Ti2Mg3Mo4 (P-3m1); ML-r2SCAN meta-GGA; reflectance at a wavelength of 633 nm: 59.4 %
Ta5FeCo6 (Immm); ML-r2SCAN meta-GGA; largest atomic magnetic moment: 2.37 μB
inverse Heusler Fe2RhSi; ML-r2SCAN meta-GGA; mean phonon frequency: 227 cm^-1
C15H16O3S (Pc); ML-r2SCAN meta-GGA; r2SCAN E_g w/o SOC: 3.44 eV
CsCrO2 (R-3m); ML-r2SCAN+U; ΔE to next VB (same spin): 0.091 eV
Mn2Cd6GaTe5As7 (P42/nmc); ML-r2SCAN+rVV10; largest atomic magnetic moment: 4.2 μB
Sb2Hf2AlSc3 (Cm); ML-r2SCAN meta-GGA; A_U: 0.59
Cmcm TiSi2(021) on P63/mmc SrAgP(10-10); ML-r2SCAN+rVV10 with HSE06 band edges (remark: this method failed a lab check); p-type barrier height: -0.05 eV
Ba2AgZnAs (P21/m); ML-r2SCAN+rVV10; v_t: 1.43 km/s
MnCuSnSe5 (P2); ML-r2SCAN+rVV10; vibrational free energy at 600 K: -186 meV/atom
(Nb2H6)(H2AsO4)2 (Cc); ML-r2SCAN + spin-orbit coupling; k-linear conduction-band spin-splitting coefficient: 0.1118 eV Å
CuCd2AlSe4 (Pmn21); ML-DD-r2SCANH with spin-orbit coupling; energy by which the lowest direct gap exceeds the band gap with the DD-r2SCANH functional: 0.000 eV